Estimated by a model fitted to DFT

4H-silicon carbide, cobalt diffusing interstitially, charge state +2 by estimated r²SCAN -> migration barrier 2.11 eV